Estimates for ideal, clean interfaces

When the trigonal Sb<sub>2</sub>Te(0001)/hexagonal YB<sub>2</sub>(11-20) interface is calculated with ML-r²SCAN+rVV10, the work of separation is 1.39 J m-2.
When the cubic V<sub>3</sub>Si(100)/tetragonal RuO<sub>2</sub>(100) interface is calculated with ML-r²SCAN+rVV10, the work of separation is 5.46 J m-2.
When the tetragonal Ta<sub>4</sub>N<sub>5</sub>(100)/cubic SrF<sub>2</sub>(111) interface is calculated with ML-r²SCAN+rVV10 (remark: this method failed a lab check: work of separation), the work of separation is 1.43 J m-2.
We ran ML-r²SCAN+rVV10 on the tetragonal AuBr(001)/cubic CdS(100) interface and found that its work of separation is 0.32 J m-2.
We ran ML-r²SCAN+rVV10 on the orthorhombic TaB(111)/hexagonal Mg(0001) interface and found that its work of separation is 2.44 J m-2.
When the cubic HfO<sub>2</sub>(111)/hexagonal CaIn<sub>2</sub>P<sub>2</sub>(0001) interface is calculated with ML-r²SCAN+rVV10, the work of separation is 0.87 J m-2.
We ran ML-r²SCAN+rVV10 on the SnO<sub>2</sub>(100)–Al(001) interface (remark: this method failed a lab check: a work of adhesion's change between two substrates) and found that its work of separation is 2.73 J m-2.
We ran ML-r²SCAN+rVV10 on the orthorhombic HfSi<sub>2</sub>(001)/tetragonal KrF<sub>2</sub>(112) interface (remark: this method failed a lab check: work of separation) and found that its work of separation is 3.72 J m-2.
We ran ML-r²SCAN+rVV10 on the orthorhombic InS(100)/cubic BaO(100) interface and found that its work of separation is 0.7 J m-2.
We ran ML-r²SCAN+rVV10 on the rhombohedral Ba<sub>2</sub>NF(0001)/monoclinic GdNbO<sub>4</sub>(010) interface and found that its work of separation is 1.15 J m-2.
We ran ML-r²SCAN+rVV10 on the hexagonal Re(0001)/cubic TiIr<sub>3</sub>(111) interface and found that its work of separation is 6.37 J m-2.
When the orthorhombic InS(100)/orthorhombic SiS<sub>2</sub>(010) interface is calculated with ML-r²SCAN+rVV10, the work of separation is 0.16 J m-2.
We ran ML-r²SCAN+rVV10 on the cubic Ra(110)/hexagonal WN(10-10) interface and found that its work of separation is 1.8 J m-2.
We ran ML-r²SCAN+rVV10 on Pm-3m TmAu(110) on I-42m NiSi3P4(102) (remark: this method failed a lab check: work of separation) and found that its work of separation is 2.34 J m-2.
We ran ML-r²SCAN+rVV10 on the cubic Al(100)/trigonal Ho<sub>2</sub>O<sub>2</sub>Se(01-11) interface (remark: this method failed a lab check: work of separation) and found that its work of separation is 1.06 J m-2.
We ran ML-r²SCAN+rVV10 on P63/mcm Y5Ge3(10-10) on I4/mcm TiSb2(101) and found that its work of separation is 2.54 J m-2.